These calculated values have been blurred a little, so none is exact

* monoclinic HfO2, magnesium dopant on a hafnium site adjacent to a tantalum dopant on a hafnium site: approximate hybrid DFT (HSE06) binding energy of the complex for Mg_Hf[-2] + Ta_Hf[0] → (Mg_Hf–Ta_Hf)[-2] (energy released on pairing) 0.06 eV
* baddeleyite (ZrO2), magnesium dopant on a zirconium site adjacent to a strontium dopant on a zirconium site: approximate hybrid DFT (HSE06) (remark: the host may rearrange around Mg_Zr–Sr_Zr(0); the host may rearrange around Sr_Zr(0)) binding energy of the complex for neutral pair from neutral constituents (energy released on pairing) 0.87 eV
* diamond cubic Si (Fd-3m, #227), substitutional boron adjacent to interstitial carbon: approximate hybrid DFT (HSE06) binding energy of the complex for B_Si[-1] + C_i[+1] + h⁺ → (B_Si–C_i)[+1] (energy released on pairing) 1.89 eV
* wurtzite GaN, beryllium dopant on a gallium site adjacent to interstitial hydrogen: approximate hybrid DFT (HSE06) binding energy of the complex for p-type limit, EF = Ev (energy released on pairing) 1.55 eV
* 3C-GaP, sulfur dopant on a phosphorus site adjacent to a missing gallium atom: approximate hybrid DFT (HSE06) (remark: v_Ga can rearrange into a lower defect) binding energy of the complex for S_P[+1] + v_Ga[-1] → (S_P–v_Ga)[0] (energy released on pairing) 1.03 eV
* 4H-SiC (P63mc, #186), carbon on the silicon site adjacent to interstitial fluorine: approximate hybrid DFT (HSE06) (remark: the host may rearrange around C_Si–F_i(+1); C_Si–F_i can rearrange into a lower defect) binding energy of the complex for C_Si[0] + F_i[+1] → (C_Si–F_i)[+1] (energy released on pairing) 0.97 eV
* cubic Y2O3, calcium dopant on an yttrium site adjacent to a missing oxygen atom: approximate hybrid DFT (HSE06) binding energy of the complex for Ca_Y[-1] + v_O[+2] → (Ca_Y–v_O)[+1] (energy released on pairing) 1.4 eV
* MgO (Fm-3m, #225), aluminum dopant on a magnesium site adjacent to a missing magnesium atom: approximate hybrid DFT (HSE06) binding energy of the complex for neutral pair from neutral constituents (energy released on pairing) 6.23 eV
* beta-Ga2O3 (C2/m), Cl on O's site next to interstitial H: approximate hybrid DFT (HSE06) binding energy of the complex for Cl_O[+1] + H_i[+1] → (Cl_O–H_i)[+2] (energy released on pairing) -0.65 eV
* rutile SnO2 (P42/mnm, #136), zinc dopant on a tin site adjacent to a zinc dopant on a tin site: approximate hybrid DFT (HSE06) (remark: the host may rearrange around Zn_Sn–Zn_Sn(+2)) binding energy of the complex for Zn_Sn[+1] + Zn_Sn[+1] → (Zn_Sn–Zn_Sn)[+2] (energy released on pairing) 1.1 eV
* α-BeO, lithium dopant on a beryllium site adjacent to a missing oxygen atom: approximate hybrid DFT (HSE06) (remark: some electrons of Li_Be–v_O(-4) may be the host's own; Li_Be–v_O(-4) has rearranged away from the named sites; Li_Be–v_O(-4) may not be converged; v_O(-3) has rearranged away from the named sites) binding energy of the complex for Li_Be[-1] + v_O[-3] → (Li_Be–v_O)[-4] (energy released on pairing) -1.17 eV
* zinc-blende GaAs (F-43m), S on As's site next to S on As's site: approximate hybrid DFT (HSE06) (remark: the host may rearrange around S_As–S_As(0)) binding energy of the complex for neutral pair from neutral constituents (energy released on pairing) 0.16 eV